Estimated by a model fitted to DFT

With ML-r²SCAN+rVV10, we obtain for Pd13Te3 (111) (Fd-3m) on TlSbTe2 (01-12) (R-3m) (remark: this method failed a lab check: work of separation) a work of separation W_sep of 2.12 J m⁻².
With ML-r²SCAN+rVV10, we obtain for Cu2SnTe3 (121) (Imm2) on FePd (101) (P4/mmm) a work of separation W_sep of 1.87 J m⁻².
With ML-r²SCAN+rVV10, we obtain for ZnWO4 (010) (P2/c) on AlF3 (01-12) (R-3c) a work of separation W_sep of 0.88 J m⁻².
With ML-r²SCAN+rVV10, we obtain for the Al3Sc (111)–Mo-terminated Mo3Si (001) interface (remark: this method has passed no lab check, and failed one on pairs that react) a work of separation W_sep of 3.1 J m⁻².
Calculations on BaCl2 (100) (Pnma) on Ba2SnO4 (001) (I4/mmm) with ML-r²SCAN+rVV10 yield a work of separation W_sep of 0.27 J m⁻².
With ML-r²SCAN+rVV10, we obtain for TiSe2 (0001) (P-3m1) on AlN (0001)A (P63mc) (remark: this method failed a lab check: work of separation) a work of separation W_sep of 1.05 J m⁻².
Calculations on ThRh3 (111) (Pm-3m) on AlF3 (0001) (R-3c) with ML-r²SCAN+rVV10 (remark: this method failed a lab check: work of separation) yield a work of separation W_sep of 1.3 J m⁻².
With ML-r²SCAN+rVV10, we obtain for Fm-3m Ag(111) on Pm-3m NbRh3(100) a work of separation W_sep of 3.18 J m⁻².
With ML-r²SCAN+rVV10, we obtain for YbIn (111) (Pm-3m) on Li2Te (111) (Fm-3m) (remark: this method failed a lab check: work of separation) a work of separation W_sep of 0.64 J m⁻².
With ML-r²SCAN+rVV10, we obtain for MgSiN2 (100) (Pna21) on RbDyS2 (10-11) (R-3m) a work of separation W_sep of 0.87 J m⁻².
Calculations on IrSi (101) (Pnma) on CrSi2 (10-10) (P6222) with ML-r²SCAN+rVV10 (remark: this method failed a lab check: work of separation) yield a work of separation W_sep of 3.38 J m⁻².
With ML-r²SCAN+rVV10, we obtain for Fm-3m HoAs(100) on P4/nmm Ta2Se(001) a work of separation W_sep of 0.57 J m⁻².
Calculations on the Rh (001)–MgTiO3 (0001) interface with ML-r²SCAN+rVV10 (remark: this method failed a lab check: a work of adhesion's change between two substrates) yield a work of separation W_sep of 1.27 J m⁻².
With ML-r²SCAN+rVV10, we obtain for CoPt (001) (P4/mmm) on SrRuO3 (010) (Pnma) a work of separation W_sep of 3.4 J m⁻².
With ML-r²SCAN+rVV10, we obtain for P63mc MoN(11-20) on C2/m Sr2Ru3O10(100) a work of separation W_sep of 2.68 J m⁻².
With ML-r²SCAN+rVV10, we obtain for InGaN2 (100) (Pmc21) [wurtzite (11-20)] on SiGe (110) (F-43m) a work of separation W_sep of 2.08 J m⁻².
Calculations on Fm-3m Cu(100) on P-43m Cu3NbS4(110) with ML-r²SCAN+rVV10 (remark: this method failed a lab check: work of separation) yield a work of separation W_sep of 1.27 J m⁻².
Calculations on I-42d ZnSnSb2(110) on P63/mmc BN(0001) with ML-r²SCAN+rVV10 yield a work of separation W_sep of 0.26 J m⁻².
Calculations on Li2S (110) (Fm-3m) on Sb2S3 (100) (Pnma) with ML-r²SCAN+rVV10 yield a work of separation W_sep of 0.38 J m⁻².
Calculations on Pd3B (010) (Pnma) on Ca2Ga2O5 (010) (Ima2) with ML-r²SCAN+rVV10 (remark: this method failed a lab check: work of separation) yield a work of separation W_sep of 1.36 J m⁻².
With ML-r²SCAN+rVV10, we obtain for NiAs (10-10) (P63/mmc) on K (100) (Im-3m) a work of separation W_sep of 1.26 J m⁻².
With ML-r²SCAN+rVV10, we obtain for HfN (100) (Fm-3m) on Ta2GaC (0001) (P63/mmc) a work of separation W_sep of 3.07 J m⁻².
With ML-r²SCAN+rVV10, we obtain for P4/mmm TiAl(101) on P-421c Pd4S(100) a work of separation W_sep of 4.68 J m⁻².
With ML-r²SCAN+rVV10, we obtain for Pm-3m ScPt(111) on Immm CsO(011) (remark: this method failed a lab check: work of separation) a work of separation W_sep of 0.61 J m⁻².